Estimated by a model fitted to DFT

tetragonal Y<sub>2</sub>BiO<sub>2</sub>(001)/CaCu5-type ThIr<sub>5</sub>(0001) by ML-estimated r2SCAN+rVV10 -> work of separation 3.7 J/m²
monoclinic Nb<sub>6</sub>C<sub>5</sub>(11-1)/face-centered cubic Pt(110) by ML-estimated r2SCAN+rVV10 -> work of separation 4.8 J/m²
CrB-type TaB(001)/orthorhombic Pd<sub>3</sub>S(001) by ML-estimated r2SCAN+rVV10 -> work of separation 4.4 J/m²
I4/mcm Nb5Si3(101) on Pbcn Rh2O3(100) by ML-estimated r2SCAN+rVV10 (remark: this method failed a lab check: work of separation) -> work of separation 3.9 J/m²
hexagonal Zn(0001)/hexagonal NbSi<sub>2</sub>(10-11) by ML-estimated r2SCAN+rVV10 -> work of separation 2.2 J/m²
1T-PtTe<sub>2</sub>(0001)/rhombohedral KLaTe<sub>2</sub>(0001) by ML-estimated r2SCAN+rVV10 (remark: this method failed a lab check: work of separation) -> work of separation 0.2 J/m²
wolframite-type ZnWO<sub>4</sub>(010)/rhombohedral YOF(0001) by ML-estimated r2SCAN+rVV10 -> work of separation 0.6 J/m²
Mo(110) on CaTiO3(001) (orthorhombic perovskite structure) by ML-estimated r2SCAN+rVV10 (remark: this method failed a lab check: a work of adhesion's change between two substrates) -> work of separation 2 J/m²
I4/mcm Mo5Si3(110) on P63/mmc Dy(10-10) by ML-estimated r2SCAN+rVV10 -> work of separation 3.3 J/m²
Fm-3m LaH2(110) on R3m NiS(02-21) by ML-estimated r2SCAN+rVV10 -> work of separation 2.5 J/m²
tetragonal MoSi<sub>2</sub>(001)/triclinic Ca<sub>2</sub>V<sub>2</sub>O<sub>7</sub>(101) by ML-estimated r2SCAN+rVV10 (remark: this method failed a lab check: work of separation) -> work of separation 1 J/m²
rhombohedral KLuS<sub>2</sub>(10-14)/cubic RuSi(110) by ML-estimated r2SCAN+rVV10 -> work of separation 0.9 J/m²
cubic LuRh<sub>2</sub>(100)/orthorhombic Cu<sub>2</sub>SnTe<sub>3</sub>(101) by ML-estimated r2SCAN+rVV10 -> work of separation 2.5 J/m²
cubic LuRh<sub>2</sub>(111)/L12 VRh<sub>3</sub>(100) by ML-estimated r2SCAN+rVV10 -> work of separation 4.9 J/m²
monoclinic MgWO<sub>4</sub>(110)/anti-K2NiF4-type Ca<sub>4</sub>Bi<sub>2</sub>O(001) by ML-estimated r2SCAN+rVV10 -> work of separation 0.6 J/m²
hexagonal Tc(0001)/orthorhombic SrSn(111) by ML-estimated r2SCAN+rVV10 -> work of separation 2.2 J/m²